triclinic Sc17In6CrO36 in P1 by ML-DFT (r2SCAN) -> shear modulus 75 GPa
Y2RhAg in P4/mmm by ML-DFT (r2SCAN) -> bulk modulus 88 GPa
1L-BiOCl/Ru(11-20) by ML-r2SCAN+rVV10 with HSE06 band edges (remark: this method failed a lab check) -> electron barrier -0.35 eV
tetragonal GaMoO4 in I4_1/a by ML-DFT (r2SCAN) -> electronic permittivity by r2SCAN 6.11
Zr5Ta4C5N4 in R-3m by ML-DFT (r2SCAN) -> plasma frequency 5.12 eV
orthorhombic Bi4Cu4S9 in Pnma, H in an interstitial position, growth conditions giving the lowest defect formation energy by ML-r2SCAN with HSE06 band edges (remark: further charges may be stable) -> formation energy with Fermi level in mid gap 1.02 eV
tetragonal Zn3BeAl8O16 in I-42d by ML-DFT (r2SCAN) -> hole mass 3.4 m_e
triclinic RaOs2F12 in P-1 by ML-r2SCAN+rVV10 -> estimated band gap 2.07 eV